Within ML-r2SCAN with HSE06 band edges, vanadium on the Be site in BeO (space group P6₃mc, hexagonal) (remark: further charges may be stable) is found to have a transition level above valence band (0/-1) of 7.76 eV.
Within ML-r2SCAN with HSE06 band edges, Li on the Sr site (Li(Sr)) in SrB₂S₄ (space group P2₁/c, monoclinic) (remark: further charges may be stable) is found to have a transition level above valence band (0/-1) of 0.56 eV.
Within ML-r2SCAN with HSE06 band edges, Be on B's site in Ba8Al10O5(BO3)12 (space group P-1) (remark: further charges may be stable) is found to have a transition level above valence band (0/-1) of 1.79 eV.
Be on the Al site (Be(Al)) in ordered AlAs₀.₅P₀.₅ (space group P-4m2, tetragonal) was studied in ML-r2SCAN with HSE06 band edges (remark: further charges may be stable), where its transition level above valence band (0/-1) equals 0.12 eV.
Within ML-HSE06, Mg on the Ga site (Mg(Ga)) in Ga₄SnS₇ (space group Pc, monoclinic) (remark: further charges may be stable) is found to have a transition level above valence band (0/-1) of 0.67 eV.
Li on the Ca site (Li(Ca)) in SrCaSn (space group Pnma, orthorhombic) was studied in ML-HSE06 (remark: further charges may be stable), where its transition level above valence band (0/-1) equals 0.00 eV.
Within ML-r2SCAN with HSE06 band edges, a Ce vacancy defect (v(Ce)) in RbCeSnSe₄ (space group P4/nbm, tetragonal) (remark: further charges may be stable) is found to have a transition level above valence band (0/-1) of 0.94 eV.
Al on Hf's site in Sr7Hf(BO3)6 (space group R-3) was studied in ML-HSE06 (remark: further charges may be stable), where its transition level above valence band (0/-1) equals 0.78 eV.
Within ML-r2SCAN+rVV10 with HSE06 band edges, C on the As site (C(As)) in MgBeSn₂As₄ (space group I-4, tetragonal) (remark: further charges may be stable) is found to have a transition level above valence band (0/-1) of 0.01 eV.
Within ML-HSE06, a Ta vacancy defect (v(Ta)) in CuTa₃O₈ (space group C2/c, monoclinic) (remark: further charges may be stable) is found to have a transition level above valence band (0/-1) of 0.38 eV.
N on the O site (N(O)) in SrZn₂O₃ (space group Immm, orthorhombic) was studied in ML-r2SCAN with HSE06 band edges (remark: further charges may be stable), where its transition level above valence band (0/-1) equals 1.24 eV.
Interstitial H in Lu3TaCdO8 (space group P2/c) was studied in ML-HSE06 (remark: further charges may be stable), where its transition level above valence band (0/-1) equals 4.01 eV.